Zn9Ba3SbP2 (Cmm2, no. 35) was studied in ML-r2SCAN, where its Drude plasma frequency equals 2.63 eV.
Ba2PtCuZn6 (R-3m) was studied in ML-r2SCAN, where its Drude plasma frequency equals 3.21 eV.
Within ML-r2SCAN, Ga3AuSr (I4mm, no. 107) is found to have a Drude plasma frequency of 5.94 eV.
WTi4Ta (F-43m, no. 216) was studied in ML-r2SCAN, where its Drude plasma frequency equals 2.70 eV.
Within ML-r2SCAN, Fe3TiHf2 (P4/mmm, no. 123) is found to have a Drude plasma frequency of 3.59 eV.
Within ML-r2SCAN, Al8Ag3Y3 (Immm, no. 71) is found to have a Drude plasma frequency of 2.91 eV.
Within ML-r²SCAN+rVV10, Ge3Bi (Immm, no. 71) is found to have a Drude plasma frequency of 8.00 eV.
Within ML-r2SCAN, Sn3PdY4 (Pmm2, no. 25) is found to have a Drude plasma frequency of 2.78 eV.
Within ML-r2SCAN, Ir5Ru (Cmmm, no. 65) is found to have a Drude plasma frequency of 8.67 eV.
RuZrSr2O6 (P4/mbm, no. 127) was studied in ML-r2SCAN, where its Drude plasma frequency equals 2.02 eV.
Within ML-r2SCAN, ZnAuPdBa (Pmmm, no. 47) is found to have a Drude plasma frequency of 4.79 eV.
Within ML-r²SCAN+rVV10, FeTh8Te3SeS4 (R-3m, no. 166) is found to have a Drude plasma frequency of 2.14 eV.